Throughout this document, values are a machine-learned model's estimates of what the named functional would produce, not calculations or measurements. Some random noise has been added.

Going by estimated r2SCAN+rVV10, the impurity-modified work of separation for the Sb(0001)/La2O3(0001) (A-type sesquioxide structure) interface after the addition of 4.2 Cl atoms per square nanometre (remark: this method failed a lab check: a work of adhesion's change between two substrates) should be 0.56 J/m2.
Going by estimated r2SCAN, the relaxed separation work (lower of the values for leaving the impurity on the film or on the substrate) for the interface between CoAl(110) and MoB2(01-12) (rhombohedral MoB2 structure) containing a sheet density of 6.2e14 P atoms per cm² (remark: not checked against measurements) should be 1.91 J/m².
Based on estimated HSE06, the binding energy (energy released when two neutral defects form a neutral pair) for the H interstitial adjacent to Fe at an interstitial site in Ge (Fd-3m) is estimated at 2.1 eV.
The estimated HSE06 number for the binding energy (energy released when two neutral defects form a neutral pair) of a defect pair in TiO2 (I41/amd) with one F atom in an interstitial position next to one F atom in place of a host O atom is 2.8 eV.
The predicted relaxed interfacial work of separation for an interface holding 10.3 atoms of Cl per square nanometre between Ag(001) and Al-ended Ti2AlC(0001) (211 MAX structure) (remark: not checked against measurements), using estimated r2SCAN, is 0.3 J/m2.
Modelling HfSi2 on SiGe(001) with one Na atom in an interstitial position at the interface (remark: an idealized interface) with estimated r2SCAN, one finds that the dopant segregation energy (positive if the dopant prefers the semiconductor interior to every interface site) is -2.0 eV.
For a single S3AsV defect in Si (Fd-3m) (remark: all defects neutral), estimated HSE06 gives the total vacancy-dopant binding energy as about 10.3 eV.
Method: estimated HSE06; property: association energy (energy released on pairing, with all species neutral); structure: Cl at a site normally held by Si and an interstitial Ta atom on neighbouring sites in silicon; value: 2.3 eV.
With exchange and correlation described by estimated HSE06, the binding energy (neutral pair relative to its separate neutral parts, positive if bound) for a complex of As at a site normally held by N and interstitial Nb at nearest-neighbour separation in Si2N2O (Cmc21) is 0.7 eV.
When Cu2As on Si(001) with the N_i defect at the interface (remark: an idealized interface) is treated with estimated r2SCAN, the best-site segregation energy is -0.6 eV.
The entry for the Zn vacancy adjacent to a single C interstitial in ZnSe records the estimated HSE06 neutral complex binding energy as 2.5 eV.
For the defect-defect binding energy of one Ag atom in an interstitial position paired with interstitial Cr at nearest-neighbour distance in zinc-blende ZnTe (remark: all defects neutral), estimated HSE06 yields 0.7 eV.
With the estimated HSE06 functional, the defect binding energy (pair and separate parts all uncharged, positive means bound) for Cu at an interstitial site directly beside one Hf atom in an interstitial position in rutile GeO2 works out to about -0.25 eV.
Question: For the Co interstitial in the first coordination shell of substitutional Mn on the Si site in Si (Fd-3m), what is the binding energy (neutral pair relative to its separate neutral parts, positive if bound) in estimated HSE06? Answer: 1.8 eV.
